Machine-learning estimates for possibly hypothetical materials.

Calculations on the barium scandium oxide Ba₂Sc₂O₅ (Ima2) (300 K) with ML-r2SCAN yield a k_L (no isotope scattering) of 3.06 W/(m K). With ML-r2SCAN, we obtain for a CoGa gate electrode on amorphous Al₂O₃ (remark: a learned potential made the glass) an ideal work of separation with unrelaxed surfaces of 0.75 J/m2. Calculations on 74.2SnO₂·21.4In₂O₃·4.4Al₂O₃ glass with ML-r2SCAN+rVV10 (remark: a learned potential made the glass) yield a formation energy per atom of -1.85 eV/atom. Calculations on a neutral Rh vacancy (VRh) in Sr-Rh-Zn compound Sr₃Rh₇Zn₂ (R3̄m) (Rh-rich) with ML-r2SCAN yield a defect formation energy of 1.05 eV. Calculations on LiMnInBr4 (P21/m) with ML-HSE06 yield a predicted E_gap of 3.85 eV. Calculations on amorphous Co49Fe37Nb14 with ML-r2SCAN (remark: a learned potential made the glass) yield a formation energy per atom of 0.08 eV/atom. Calculations on Al₃₁Si₆₉ glass (ρ = 2.268 g/cm³) with ML-r2SCAN+rVV10 (remark: a learned potential made the glass) yield a formation energy per atom of 0.18 eV/atom. With ML-HSE06, we obtain for Al2WO6 (P42/mnm) a predicted E_gap of 2.99 eV. Calculations on a neutral Fe vacancy (VFe) in beryllium ferrite (Fd3̄m) (Fe-rich) with ML-r2SCAN yield a defect formation energy of 6.26 eV. Calculations on monoclinic lanthanum oxyorthosilicate with ML-r2SCAN yield a predicted E_gap of 5.06 eV. With ML-r2SCAN with hybrid band edges, we obtain for GaP covered by amorphous Zr₀.₈Hf₀.₂O₁.₄₅N₀.₃₆ (remark: a learned potential made the glass; this method failed a lab check) a conduction-edge offset (barrier for electrons) of 0.60 eV. Calculations on 74GeO₂·26MgO glass with ML-HSE06 (remark: a learned potential made the glass) yield a predicted electronic gap counting tail states of 4.50 eV. With ML-r2SCAN+rVV10, we obtain for the cesium copper cadmium sulfide Cs₄Cu₂Cd₅S₈ (C2) (remark: without LO-TO splitting) a highest optical phonon frequency at Γ of 346 cm^-1. With an ML model of the study of a defect (r2SCAN, against HSE06's band edges, with one trapped carrier's self-interaction removed), we obtain for a Rb dopant on a Sr site (RbSr) in strontium rhodium tantalum oxide Sr₂RhTaO₆ (P2₁/c) (remark: further charges may be stable) a formation energy of the defect with the Fermi level at mid-gap, under growth conditions that favour it of 0.41 eV. With ML-r2SCAN, we obtain for YbCo₆SbP₂ (I4̄m2) a formation energy of -0.40 eV/atom. With ML-r2SCAN, we obtain for the yttrium molybdenum oxide Y₅Mo₂O₁₂ (C2/m) an effective mass of holes of 8.7 mₑ. Calculations on a P dopant on a Se site (PSe) in ScAs₃Se₆ (C2/c) (growth conditions most conducive to defect formation) with ML-r2SCAN+rVV10 with HSE06 band edges (remark: further charges may be stable) yield a formation energy for E_F in the middle of the band gap of 0.86 eV. With ML-r2SCAN+rVV10, we obtain for Ag₁₇Te₈₃ glass (remark: a learned potential made the glass) a formation energy per atom of 0.09 eV/atom. Calculations on cubic nickel iodine boracite (Ni₃B₇O₁₃I) with ML-r2SCAN+U yield an effective mass of holes of 6.5 mₑ. Calculations on SePO₃F (P2₁/c) with ML-r2SCAN+rVV10 yield an electron effective mass of 2.40 mₑ. With ML-r2SCAN+U, we obtain for the molybdenum platinum oxide MoPtO₄ (P4₂/mmc) a predicted E_gap of 0.30 eV. Calculations on the sodium uranium bromide NaUBr₅ (C2/c) with ML-r2SCAN+U yield a predicted E_gap of 1.67 eV. With ML-r2SCAN+rVV10, we obtain for Al(110) covered by A15 W(110) (remark: this method failed a lab check) an ideal work of separation of 4.56 J/m2. With ML-r2SCAN+rVV10, quasi-harmonic to first order, we obtain for the indium bismuth palladium selenide In₁₅Bi₅Pd₂₁Se₇ (Pm) a r²SCAN orientation-averaged coefficient of linear thermal expansion at 300 K of 12.6 ppm/°C. With ML-HSE06, we obtain for Si₉Sb₁₇Te₈S₆₆ glass (remark: a learned potential made the glass) a predicted electronic gap not counting tail states of 2.13 eV. Calculations on amorphous Hf0.9Ti0.1O2 on 4H-SiC with ML-r2SCAN with hybrid band edges (remark: a learned potential made the glass; this method failed a lab check) yield a conduction-edge offset (barrier for electrons) of 0.55 eV. Calculations on the rubidium strontium lead fluoride Rb₂SrPbF₆ (P2₁/c) (300 K) with ML-r2SCAN+U yield a k_L (no isotope scattering) of 0.72 W/(m K). With ML-r2SCAN with HSE06 band edges, we obtain for VIr on Si(111) (remark: this method failed a lab check) a barrier height Φ_Bn of 0.61 eV. Calculations on the (100) face of NbGaSiAgSeS₄ (Pmm2) with ML-r2SCAN+rVV10 yield a γ_surf of 0.30 J/m2. With ML-r2SCAN, we obtain for a-SiO₂/a-HfO₂ (oxide layer: 75% Ti + 25% Tm) (remark: a learned potential made the glass; this method failed a lab check; the HfO2 is largely crystalline) a change in threshold voltage of -0.074 V. Calculations on an Y₂SiO₅(111̄)/AlGaAs₂(001) [zincblende (100)] heterostructure with ML-r2SCAN+rVV10 with HSE06 band edges yield a valence band step from AlGaAs₂ to Y₂SiO₅ of -3.50 eV. With ML-r2SCAN+D3, we obtain for Ge₁₉As₁₈Te₄₉Se₁₄ glass (remark: a learned potential made the glass) a formation energy per atom of 0.05 eV/atom.